Estimated by a model fitted to DFT

{"formula": "LaMg2(111) with a LaZn(111) overlayer", "xc": "estimated r²SCAN+rVV10", "work per unit area to separate the interface into two free surfaces [J/m^2]": 1.78}
{"formula": "P41212 Ti5Si4(101) on F-43m InSb(110)", "xc": "estimated r²SCAN+rVV10", "remark": "this method failed a lab check: work of separation", "work per unit area to separate the interface into two free surfaces [J/m^2]": 1.9}
{"formula": "LaS(100) with a TaN(10-10) [P-6m2] overlayer", "xc": "estimated r²SCAN+rVV10", "work per unit area to separate the interface into two free surfaces [J/m^2]": 1.97}
{"formula": "Ag(111) on a FeB-type TiSi(001) substrate", "xc": "estimated r²SCAN+rVV10", "remark": "this method has passed no lab check, and failed one on pairs that react", "reversible work per unit area to separate the interface into two free surfaces [J/m^2]": 2.16}
{"formula": "Pnma LaCrO3(100) on Pnma NdGaO3(001)", "xc": "estimated r²SCAN+rVV10", "work per unit area to separate the interface into two free surfaces [J/m^2]": 3.27}
{"formula": "Pm-3n Mo3Si(100) on P21/m TaSe3(001)", "xc": "estimated r²SCAN+rVV10", "work per unit area to separate the interface into two free surfaces [J/m^2]": 2.28}
{"formula": "HfTe2(0001) with a TmTl(111) overlayer", "xc": "estimated r²SCAN+rVV10", "work per unit area to separate the interface into two free surfaces [J/m^2]": 1.26}
{"formula": "Xe(100) with an AgInSe2(110) overlayer", "xc": "estimated r²SCAN+rVV10", "work per unit area to separate the interface into two free surfaces [J/m^2]": 0.17}
{"formula": "P-1 HfZrO4(001) [baddeleyite (001)] on P4/nmm BiOI(001)", "xc": "estimated r²SCAN+rVV10", "work per unit area to separate the interface into two free surfaces [J/m^2]": 0.21}
{"formula": "Bi2GeTe4(0001) with an AgScSe2(10-10) overlayer", "xc": "estimated r²SCAN+rVV10", "work per unit area to separate the interface into two free surfaces [J/m^2]": 0.28}
{"formula": "Zr3Si(100) with a LaZn(110) overlayer", "xc": "estimated r²SCAN+rVV10", "work per unit area to separate the interface into two free surfaces [J/m^2]": 2.53}
{"formula": "Cu3AsS4(110) with a tetragonal YSi2(103) overlayer", "xc": "estimated r²SCAN+rVV10", "remark": "this method failed a lab check: work of separation", "work per unit area to separate the interface into two free surfaces [J/m^2]": 1.31}
{"formula": "Ru(10-10) with an YMg(100) overlayer", "xc": "estimated r²SCAN+rVV10", "work per unit area to separate the interface into two free surfaces [J/m^2]": 3.81}
{"formula": "PtGe(001) with an YPt2(100) overlayer", "xc": "estimated r²SCAN+rVV10", "work per unit area to separate the interface into two free surfaces [J/m^2]": 2.88}
{"formula": "Fe(110) on B-ended MoB2(0001) (rhombohedral MoB2 structure)", "xc": "estimated r²SCAN+rVV10", "remark": "this method has passed no lab check, and failed one on pairs that react", "reversible work per unit area to separate the interface into two free surfaces [J/m^2]": 4.75}
{"formula": "AgCuS(110) with an AgLaOS(001) overlayer", "xc": "estimated r²SCAN+rVV10", "work per unit area to separate the interface into two free surfaces [J/m^2]": 1.64}
{"formula": "TiSi2(021) [Cmcm] with a VRh3(110) overlayer", "xc": "estimated r²SCAN+rVV10", "work per unit area to separate the interface into two free surfaces [J/m^2]": 4.95}
{"formula": "Fd-3m YNi2(111) on Pm-3m Cu3Au(100)", "xc": "estimated r²SCAN+rVV10", "work per unit area to separate the interface into two free surfaces [J/m^2]": 3.45}
{"formula": "Re(0001) on a rock salt-type BaO(001) substrate", "xc": "estimated r²SCAN+rVV10", "remark": "this method failed a lab check: a work of adhesion's change between two substrates", "reversible work per unit area to separate the interface into two free surfaces [J/m^2]": 1.18}
{"formula": "BeSe(110) with a BaNbO3(110) overlayer", "xc": "estimated r²SCAN+rVV10", "remark": "this method failed a lab check: work of separation", "work per unit area to separate the interface into two free surfaces [J/m^2]": 1.36}
{"formula": "CaO2(001) with a CuS(0001) overlayer", "xc": "estimated r²SCAN+rVV10", "remark": "this method failed a lab check: work of separation", "work per unit area to separate the interface into two free surfaces [J/m^2]": 0.72}
{"formula": "Ni2Ge(001) with a ScB12(110) overlayer", "xc": "estimated r²SCAN+rVV10", "work per unit area to separate the interface into two free surfaces [J/m^2]": 4.4}
{"formula": "CoF2(100) with an YAg(110) overlayer", "xc": "estimated r²SCAN+rVV10", "remark": "this method failed a lab check: work of separation", "work per unit area to separate the interface into two free surfaces [J/m^2]": 2.16}
{"formula": "cubic CdS(110) with a KSmS2(10-14) overlayer", "xc": "estimated r²SCAN+rVV10", "work per unit area to separate the interface into two free surfaces [J/m^2]": 0.69}
{"formula": "NiAl(110) with a HfB2(10-11) overlayer", "xc": "estimated r²SCAN+rVV10", "work per unit area to separate the interface into two free surfaces [J/m^2]": 3.17}
{"formula": "WO3(001) with a HoHg(100) overlayer", "xc": "estimated r²SCAN+rVV10", "remark": "this method failed a lab check: work of separation", "work per unit area to separate the interface into two free surfaces [J/m^2]": 3.9}
{"formula": "P-3m1 Ta2C(0001) on Im-3m Ra(100)", "xc": "estimated r²SCAN+rVV10", "work per unit area to separate the interface into two free surfaces [J/m^2]": 1.4}
{"formula": "GeSe(100) with a monoclinic Al2O3(100) overlayer", "xc": "estimated r²SCAN+rVV10", "work per unit area to separate the interface into two free surfaces [J/m^2]": 0.41}
{"formula": "TmNiSb(110) with an As2Se3(010) overlayer", "xc": "estimated r²SCAN+rVV10", "work per unit area to separate the interface into two free surfaces [J/m^2]": 1.26}
{"formula": "GaS(0001) with a WP2(021) overlayer", "xc": "estimated r²SCAN+rVV10", "remark": "this method failed a lab check: work of separation", "work per unit area to separate the interface into two free surfaces [J/m^2]": 0.22}
{"formula": "NaAlF4(010) with a TbN(100) overlayer", "xc": "estimated r²SCAN+rVV10", "work per unit area to separate the interface into two free surfaces [J/m^2]": 0.69}
{"formula": "P63/mmc Dy(0001) on Pa-3 PtAs2(100)", "xc": "estimated r²SCAN+rVV10", "remark": "this method failed a lab check: work of separation", "work per unit area to separate the interface into two free surfaces [J/m^2]": 3.28}